Estimates for ideal, clean interfaces

Fm-3m Cu(111) on Cmcm YGe(001)
functional: estimated r2SCAN+rVV10
work of separation: 2.2 J/m²

B-terminated VB$_{2}$(0001) covered by Ag(001)
functional: estimated r2SCAN+rVV10
remark: this method has passed no lab check, and failed one on pairs that react
work of separation: 2.4 J/m²

rhombohedral RbLuSe$_{2}$(10-14) covered by cubic BeSe(110)
functional: estimated r2SCAN+rVV10
work of separation: 0.4 J/m²

rutile-type IrO$_{2}$(110) covered by tetragonal TaMoN(001)
functional: estimated r2SCAN+rVV10
work of separation: 3.4 J/m²

Fd-3m LaRh2(111) on C2/c CaGa4O7(100)
functional: estimated r2SCAN+rVV10
remark: this method failed a lab check: work of separation
work of separation: 3.1 J/m²

P-3m1 CaZn2P2(10-11) on Pmna PdP2O6(210)
functional: estimated r2SCAN+rVV10
work of separation: 1.4 J/m²

Pnma SrHfO3(001) on Pm-3m CsCl(110)
functional: estimated r2SCAN+rVV10
work of separation: 0.8 J/m²

cubic Laves phase LuIr$_{2}$(100) covered by orthorhombic Pd$_{7}$Se$_{4}$(010)
functional: estimated r2SCAN+rVV10
work of separation: 3.2 J/m²

Ni(111) on NbB(010) (CrB structure)
functional: estimated r2SCAN+rVV10
remark: this method has passed no lab check, and failed one on pairs that react
work of separation: 4.7 J/m²

cubic V$_{3}$Sb(100) covered by tetragonal Ni$_{2}$B(110)
functional: estimated r2SCAN+rVV10
work of separation: 4.4 J/m²

Fm-3m LiCl(100) on Pbca HfO2(001)
functional: estimated r2SCAN+rVV10
work of separation: 0.9 J/m²

orthorhombic perovskite YScO$_{3}$(001) covered by sulvanite-type Cu$_{3}$VSe$_{4}$(110)
functional: estimated r2SCAN+rVV10
work of separation: 1 J/m²

P63/mmc MoS2(0001) on I-42d ZnSiAs2(101)
functional: estimated r2SCAN+rVV10
work of separation: 0.2 J/m²

Pnnm FeP2(010) on Cmcm InI(010)
functional: estimated r2SCAN+rVV10
work of separation: 0.8 J/m²

LiYF$_{4}$(101) covered by Ir(001)
functional: estimated r2SCAN+rVV10
remark: this method failed a lab check: a work of adhesion's change between two substrates
work of separation: 0.6 J/m²

I4/mmm MoSi2(001) on Fm-3m SrO(100)
functional: estimated r2SCAN+rVV10
remark: this method failed a lab check: work of separation
work of separation: 1 J/m²

yellow TlI(010) covered by orthorhombic Cu$_{3}$Sn(001)
functional: estimated r2SCAN+rVV10
remark: this method failed a lab check: work of separation
work of separation: 0.5 J/m²

SnO$_{2}$(110) covered by La(111)
functional: estimated r2SCAN+rVV10
remark: this method failed a lab check: a work of adhesion's change between two substrates
work of separation: 3.2 J/m²

hexagonal WS$_{2}$(0001) covered by β-Ta$_{2}$N(11-2-1)
functional: estimated r2SCAN+rVV10
remark: this method failed a lab check: work of separation
work of separation: 1.2 J/m²

tetragonal CuAlSe$_{2}$(101) covered by α-Ti$_{3}$AlC$_{2}$(0001)
functional: estimated r2SCAN+rVV10
remark: this method failed a lab check: work of separation
work of separation: 2.5 J/m²

rock salt-structured TaN(110) covered by Zr(0001)
functional: estimated r2SCAN+rVV10
remark: this method has passed no lab check, and failed one on pairs that react
work of separation: 4.3 J/m²

hexagonal TaSi$_{2}$(0001) covered by MgCu2-type YPt$_{2}$(111)
functional: estimated r2SCAN+rVV10
work of separation: 4 J/m²

body-centered cubic Mo(100) covered by cubic BaNbO$_{3}$(100)
functional: estimated r2SCAN+rVV10
work of separation: 2.9 J/m²

P63/mmc Mg(0001) on Fm-3m DyH2(111)
functional: estimated r2SCAN+rVV10
work of separation: 1 J/m²

InSe(0001) [P6$_{3}$/mmc] covered by cubic RuAl(111)
functional: estimated r2SCAN+rVV10
remark: this method failed a lab check: work of separation
work of separation: 1.9 J/m²

cubic K$_{2}$Se(110) covered by cubic Cs$_{2}$GeF$_{6}$(110)
functional: estimated r2SCAN+rVV10
work of separation: 0.2 J/m²

P-3m1 Zr5Te6(11-20) on P6/mmm ThNi2(0001)
functional: estimated r2SCAN+rVV10
work of separation: 2.9 J/m²

tetragonal SrHCl(001) covered by rhombohedral NaYS$_{2}$(10-14)
functional: estimated r2SCAN+rVV10
work of separation: 0.8 J/m²

W-terminated W$_{2}$B(001) covered by Ir(001)
functional: estimated r2SCAN+rVV10
remark: this method has passed no lab check, and failed one on pairs that react
work of separation: 7.1 J/m²

hexagonal TaB$_{2}$(10-11) covered by cubic YZn(111)
functional: estimated r2SCAN+rVV10
work of separation: 2.9 J/m²

ZnO(10−10) covered by RuAl(110)
functional: estimated r2SCAN+rVV10
remark: this method failed a lab check: a work of adhesion's change between two substrates
work of separation: 1.9 J/m²

delafossite PtCoO$_{2}$(11-20) covered by tetragonal Ti$_{5}$Si$_{4}$(001)
functional: estimated r2SCAN+rVV10
work of separation: 4.1 J/m²